{"formula": "Ba4CaTi5O15", "sg": "P4/mmm", "case": "(100) surface", "xc": "ML-DFT-r2SCAN", "ionization potential [eV]": 5.2}
{"formula": "Gd₃Si₂S₈Br(100) surface", "sg": "C2/c", "xc": "ML-r2SCAN+rVV10", "ionization potential [eV]": 6.7}
{"formula": "La₃BiTe₆(110) surface", "sg": "Cmc2₁", "xc": "ML-r2SCAN+rVV10", "ionization potential [eV]": 5.0}
{"formula": "SrMgZnN₂(201̄) surface", "sg": "C2/m", "xc": "ML-DFT-r2SCAN", "ionization potential [eV]": 2.9}